Neural-network predictions for known or invented materials.

- bilayer AgHfPa2Se6: ML-r²SCAN+rVV10 (remark: this method failed a lab check) work of separation 0.328 J m-2
- NbOsSe$_4$ homobilayer: ML-r²SCAN+rVV10 (remark: this method failed a lab check) work of separation 0.366 J m-2
- NbFeTe$_4$ homobilayer: ML-r²SCAN+rVV10 (remark: this method failed a lab check) work of separation 0.365 J m-2
- FeI$_2$ homobilayer: ML-r²SCAN+rVV10 (remark: this method failed a lab check) work of separation 0.216 J m-2
- Ta$_2$SnSe$_6$ homobilayer: ML-r²SCAN+rVV10 (remark: this method failed a lab check) work of separation 0.318 J m-2
- bilayer PbSe2Br2: ML-r²SCAN+rVV10 (remark: this method failed a lab check) work of separation 0.233 J m-2
- GaSnTe homobilayer: ML-r²SCAN+rVV10 (remark: this method failed a lab check) work of separation 0.243 J m-2
- InGaTe$_3$ homobilayer: ML-r²SCAN+rVV10 (remark: this method failed a lab check) work of separation 0.250 J m-2
- CrSiTe$_3$ homobilayer: ML-r²SCAN+rVV10 (remark: this method failed a lab check) work of separation 0.274 J m-2
- bilayer Sb2PtS6: ML-r²SCAN+rVV10 (remark: this method failed a lab check) work of separation 0.296 J m-2
- LaCoTe$_4$ homobilayer: ML-r²SCAN+rVV10 (remark: this method failed a lab check) work of separation 0.437 J m-2
- Nb$_2$NiTe$_6$ homobilayer: ML-r²SCAN+rVV10 (remark: this method failed a lab check) work of separation 0.356 J m-2
- ThTe$_2$ homobilayer: ML-r²SCAN+rVV10 (remark: this method failed a lab check) work of separation 0.255 J m-2
- SeI$_2$ homobilayer: ML-r²SCAN+rVV10 (remark: this method failed a lab check) work of separation 0.226 J m-2
- two-layer Cd(SH)2 slab: ML-r²SCAN+rVV10 (remark: this method failed a lab check) work of separation 0.301 J m-2
- TaPt$_2$S$_2$ homobilayer: ML-r²SCAN+rVV10 (remark: this method failed a lab check) work of separation 0.413 J m-2